Rough figures, taken from calculations and perturbed at random

wurtzite GaN [P63mc], Ca on Ga's site next to a vacancy of N; approximate hybrid DFT (HSE06); pairing energy for Ca_Ga⁰ + V_N⁺ ⇌ (Ca_Ga–V_N)⁺ (positive if bound): 1.82 eV
aluminum nitride (AlN), complex formed by hydrogen at an interstitial site and a lithium atom occupying an aluminum lattice site; approximate hybrid DFT (HSE06); pairing energy for Li_Al⁻ + H_i⁺ ⇌ (Li_Al–H_i)⁰ (positive if bound): 2.1 eV
aluminum arsenide (AlAs), complex formed by a beryllium atom occupying an aluminum lattice site and a beryllium atom occupying an aluminum lattice site; approximate hybrid DFT (HSE06); pairing energy for E_F = E_v + E_g/2 (positive if bound): -0.34 eV
silicon (Si), complex formed by sulfur on a lattice site and gold on a lattice site; approximate hybrid DFT (HSE06); pairing energy for neutral pair from neutral constituents (positive if bound): 2.62 eV
hexagonal La2O3 [P-3m1], Hf on La's site next to Sr on La's site; approximate hybrid DFT (HSE06) (remark: the host may rearrange around Sr_La(+1)); pairing energy for Fermi level at the host's own trapped hole's level (positive if bound): 0.3 eV
c-boron nitride, complex formed by a vacancy on the nitrogen sublattice and a carbon atom occupying a boron lattice site; approximate hybrid DFT (HSE06) (remark: C_B–v_N can rearrange into a lower defect; v_N can rearrange into a lower defect); pairing energy for C_B⁺ + V_N⁰ ⇌ (C_B–V_N)⁺ (positive if bound): 2.02 eV
InGaZnO4 [P2/m], Li on Zn's site next to a vacancy of Ga, an ordered alloy; approximate hybrid DFT (HSE06) (remark: Li_Zn–v_Ga(-3) can rearrange into a lower defect; Li_Zn–v_Ga can rearrange into a lower defect; v_Ga(-2) can rearrange into a lower defect; v_Ga can rearrange into a lower defect); pairing energy for Li_Zn⁻ + V_Ga²⁻ ⇌ (Li_Zn–V_Ga)³⁻ (positive if bound): -0.33 eV
beta-Ga2O3 [C2/m], N on O's site next to Si on Ga's site; approximate hybrid DFT (HSE06) (remark: the host may rearrange around N_O–Si_Ga(+6); N_O–Si_Ga(+6) may not be converged); pairing energy for Fermi level at the host's own trapped hole's level (positive if bound): -1.63 eV
HfO2 [Pca21], Mg on Hf's site next to Ti on Hf's site; approximate hybrid DFT (HSE06) (remark: the host may rearrange around Mg_Hf–Ti_Hf(+1); a lower state of Mg_Hf–Ti_Hf(+1) may be missing; the host may rearrange around Mg_Hf(+1)); pairing energy for Mg_Hf⁺ + Ti_Hf⁰ ⇌ (Mg_Hf–Ti_Hf)⁺ (positive if bound): 1.21 eV
gallium phosphide (GaP), complex formed by a vacancy on the phosphorus sublattice and a silicon atom occupying a gallium lattice site; approximate hybrid DFT (HSE06) (remark: Si_Ga–v_P can rearrange into a lower defect; v_P(-3) can rearrange into a lower defect; v_P can rearrange into a lower defect; a lower state of v_P(-3) may be missing); pairing energy for n-type limit, E_F = E_c (positive if bound): 0.84 eV
indium phosphide (InP), complex formed by an oxygen atom occupying a phosphorus lattice site and a carbon atom occupying a phosphorus lattice site; approximate hybrid DFT (HSE06); pairing energy for C_P⁻ + O_P⁺ ⇌ (C_P–O_P)⁰ (positive if bound): 0.71 eV
wurtzite ZnO [P63mc], F on O's site next to N on O's site; approximate hybrid DFT (HSE06) (remark: F_O–N_O(+5) has rearranged away from the named sites; F_O–N_O(+5) may not be converged; the host may rearrange around N_O(+3)); pairing energy for F_O⁺ + N_O³⁺ + h⁺ ⇌ (F_O–N_O)⁵⁺ (positive if bound): -1.55 eV
α-quartz silica [P3221], complex formed by a magnesium atom occupying a silicon lattice site and a carbon atom occupying a silicon lattice site; approximate hybrid DFT (HSE06) (remark: C_Si–Mg_Si can rearrange into a lower defect); pairing energy for C_Si⁰ + Mg_Si⁻ ⇌ (C_Si–Mg_Si)⁻ (positive if bound): 1.22 eV
2H-molybdenum disulphide, complex formed by a titanium atom occupying a molybdenum lattice site and a chlorine atom occupying a sulfur lattice site; approximate hybrid DFT (HSE06); pairing energy for neutral pair from neutral constituents (positive if bound): 1.39 eV
C-type scandia, oxygen divacancy; approximate hybrid DFT (HSE06); pairing energy for V_O²⁺ + V_O²⁺ ⇌ (V_O–V_O)⁴⁺ (positive if bound): -0.65 eV
bixbyite indium(III) oxide, complex formed by a titanium atom occupying an indium lattice site and a carbon atom occupying an oxygen lattice site; approximate hybrid DFT (HSE06) (remark: C_O–Ti_In(+7) has rearranged away from the named sites; the host may rearrange around C_O–Ti_In(+7); C_O–Ti_In(+7) may not be converged; C_O(+6) may not be converged); pairing energy for C_O⁶⁺ + Ti_In⁺ ⇌ (C_O–Ti_In)⁷⁺ (positive if bound): -1.32 eV
4H-silicon carbide, complex formed by a titanium atom occupying a silicon lattice site and an oxygen atom occupying a carbon lattice site; approximate hybrid DFT (HSE06); pairing energy for O_C²⁺ + Ti_Si⁰ ⇌ (O_C–Ti_Si)²⁺ (positive if bound): 1.21 eV
α-aluminum oxide [R-3c], complex formed by a zinc atom occupying an aluminum lattice site and a carbon atom occupying an aluminum lattice site; approximate hybrid DFT (HSE06); pairing energy for C_Al⁰ + Zn_Al⁻ ⇌ (C_Al–Zn_Al)⁻ (positive if bound): 0.03 eV
monoclinic zirconium dioxide [P21/c], complex formed by a titanium atom occupying a zirconium lattice site and a scandium atom occupying a zirconium lattice site; approximate hybrid DFT (HSE06); pairing energy for Sc_Zr⁰ + Ti_Zr⁰ ⇌ (Sc_Zr–Ti_Zr)⁰ (positive if bound): -0.17 eV
hafnon (hafnium silicate), complex formed by a silicon-on-hafnium antisite defect and a nitrogen atom occupying an oxygen lattice site; approximate hybrid DFT (HSE06); pairing energy for neutral pair from neutral constituents (positive if bound): 0.75 eV
beta-silicon nitride, complex formed by hydrogen at an interstitial site and a vacancy on the nitrogen sublattice; approximate hybrid DFT (HSE06) (remark: the host may rearrange around v_N–H_i(0)); pairing energy for neutral pair from neutral constituents (positive if bound): 3.48 eV
C [Fd-3m], N on C's site next to interstitial C; approximate hybrid DFT (HSE06); pairing energy for E_F = E_v + E_g/2 (positive if bound): 5.23 eV
gallium arsenide (GaAs), complex formed by a vacancy on the gallium sublattice and a magnesium atom occupying a gallium lattice site; approximate hybrid DFT (HSE06) (remark: Mg_Ga–v_Ga can rearrange into a lower defect; v_Ga can rearrange into a lower defect); pairing energy for n-type limit, E_F = E_c (positive if bound): -0.69 eV
diamond-cubic Ge [Fd-3m], Sb on Ge's site next to interstitial F; approximate hybrid DFT (HSE06); pairing energy for Sb_Ge⁺ + F_i⁻ ⇌ (Sb_Ge–F_i)⁰ (positive if bound): 0.68 eV